Machine-learning estimates for possibly hypothetical materials:

Compound  Symmetry  System  Theory  Remark  Result
K3(B12H12)Br  R-3m  -  ML-r²SCAN  -  electron effective mass 0.44 electron masses
CaPd2Ga3  P6/mmm  (11-20) surface  an ML model of the study of adsorption in HSE06 (starting from r²SCAN's structures)  -  adsorption energy of CO by HSE06 -0.78 eV
Y2BeCu3Se5 (001)  I-42m  -  ML-RPBE  -  adsorption energy of H by RPBE 0.40 eV
BaLa2TiN4  Cmcm  -  ML-HSE06  -  estimated band gap 1.98 eV
Mn3Fe8O16  Ama2  -  ML-r²SCAN+U  -  hole mass 6.9 m_e
MgCd2O3  Cc  -  ML-r²SCAN  -  static dielectric constant 8.8
GaAsSe2S2 (100)  P21/c  -  ML-r²SCAN  -  ionization energy 6.14 eV
BaAg3P2  C2/m  -  ML-r²SCAN+rVV10  -  estimated band gap 0.00 eV
Na(110)–CaWO4(001) interface  -  -  ML-r²SCAN+rVV10  this method failed a lab check  work of separation 0.46 J/m²
C2/m NbAs2(20-1) on P212121 As2O5(101)  -  -  ML-r²SCAN+rVV10 with HSE06 band edges  this method failed a lab check  electron barrier 0.46 eV
Cs2SnCl6(110)/cubic ZnS(110) heterojunction  -  -  ML-r²SCAN+rVV10 with HSE06 band edges  -  valence offset (film less substrate) -2.16 eV
amorphous Hf58Al26Ti16 oxide  -  -  ML-r²SCAN  a learned potential made the glass  static dielectric constant 17.7